# Machine-learning estimates for known or invented materials (not calculations)

We ran ML-r2SCAN+rVV10 on a film of PrMg(110) on LaZn₅(0001), fit 2 (remark: this method failed a lab check) and found that its work of separation is 2.5 J/m².
We ran ML-r2SCAN+rVV10 on C2/m TaAs2(20-1) on Pm-3m BaSnO3(110), fit 2 (remark: this method failed a lab check) and found that its work of separation is 1.4 J/m².
We ran ML-r2SCAN+rVV10 on a film of Tc(0001) on BaF₂(110), fit 3 (remark: this method failed a lab check) and found that its work of separation is 0.6 J/m².
When a film of TaP(001) on SnO₂(100) is calculated with ML-r2SCAN+rVV10 (remark: this method failed a lab check), the work of separation is 4.6 J/m².
We ran ML-r2SCAN+rVV10 on Pm-3m TaIr3(110) on Pnma YCuS2(100) (remark: this method failed a lab check) and found that its work of separation is 2.3 J/m².
We ran ML-r2SCAN+rVV10 on I4/m Ti4O5(001) on F-43m AlSb(110) (remark: this method failed a lab check) and found that its work of separation is 1.0 J/m².
When a film of hexagonal CdS(101̄0) on NaScO₂(101̄4) is calculated with ML-r2SCAN+rVV10 (remark: this method failed a lab check), the work of separation is 0.6 J/m².
When a film of AlInN₂(010) [wurtzite (10-10)] on Sc₃InN(100), fit 3 is calculated with ML-r2SCAN+rVV10 (remark: this method failed a lab check), the work of separation is 2.8 J/m².
We ran ML-r2SCAN+rVV10 on Pnma GeSe(100) on Fd-3m Si(100) (remark: this method failed a lab check) and found that its work of separation is 1.1 J/m².
We ran ML-r2SCAN+rVV10 on a film of ScPt₃(110) on MgBr₂(0001) (remark: this method failed a lab check) and found that its work of separation is 0.5 J/m².
When a film of Ni₂B(110) on K₃Sb(101̄1) is calculated with ML-r2SCAN+rVV10 (remark: this method failed a lab check), the work of separation is 1.6 J/m².
When a film of Li₂S(111) on XeF₂(110) is calculated with ML-r2SCAN+rVV10 (remark: this method failed a lab check), the work of separation is 0.4 J/m².
When a film of YAlO₃(110) on Si₂N₂O(100) is calculated with ML-r2SCAN+rVV10 (remark: this method failed a lab check), the work of separation is 3.5 J/m².
When a film of cubic CdSe(110) on YCu₅(0001) is calculated with ML-r2SCAN+rVV10 (remark: this method failed a lab check), the work of separation is 1.7 J/m².
We ran ML-r2SCAN+rVV10 on a film of Ti₂AlC(0001) on In(101) (remark: this method failed a lab check) and found that its work of separation is 3.1 J/m².
We ran ML-r2SCAN+rVV10 on a film of Au(100) on CuAlTe₂(110) (remark: this method failed a lab check) and found that its work of separation is 1.2 J/m².